To the reader: each result here is what a machine-learned model estimates the named functional would give, not a calculation or measurement. Some random noise has been added.

Next is Ca(001) deposited over 0.62 ML of Zr on ReB2(11-20) (rhenium diboride structure) (remark: not checked against measurements), where estimated r2SCAN puts the work of separation after relaxation at 1.92 J/m2.
Next is Be at a site normally held by Si at the boundary between Si(001) and a film of CuTe (remark: an idealized interface), where estimated r2SCAN puts the segregation energy (minimum dopant energy over interface sites minus its energy within the semiconductor) at -2.0 eV.
Within the estimated r2SCAN approximation, the relaxed interfacial work of separation for Cr(110) deposited over an amount of B equivalent to 0.83 ML on rock salt-type MgO(001) (remark: not checked against measurements) takes the value 0.6 J/m2.
Property: binding energy (energy released when two neutral defects form a neutral pair); system: Cd on the Si sublattice as a nearest neighbour of the Sc interstitial in SiGe (F-43m); estimated HSE06 value: 2.3 eV.
Evaluating the defect-pair binding energy for the S-on-O substitution and one Pd atom in an interstitial position on neighbouring sites in HfZrO4 (Pc) (remark: all defects neutral) with estimated HSE06 gives 0.85 eV.
Q: What is the estimated r2SCAN interface segregation energy (lowest-energy interface site minus semiconductor bulk site) for the Ge_Si substitutional defect sitting between the PdCu3 (relaxed from COD 5910109) film and the Si(110) surface (remark: an idealized interface)? A: -0.16 eV.
With exchange and correlation described by estimated r2SCAN+rVV10, the work of adhesion (energy per area to part the interface into relaxed surfaces, leaving the impurity where the energy is lower) for Hf(0001) deposited over Cr at a dose of 1.1e15 cm^-2 on Fe2P-type Pd2Si(11-21) (remark: this method has passed no lab check, and failed one on pairs that react) is 3.9 J/m².
Result for a defect pair in In0.5Ga0.5As, with In and Ga in alternate (001) planes (the real alloy is mostly random) with an interstitial Li atom next to substitutional B on the Ga site, estimated HSE06 level, pairing energy (isolated neutral defects minus neutral pair, positive if bound): about -0.13 eV.
As for W(110) on SrO-ended cubic perovskite-type SrTiO3(001) with B at 3/4 monolayer coverage trapped beneath the film (remark: not checked against measurements), the work of separation after relaxation with estimated r2SCAN comes out at 1.2 J/m2.
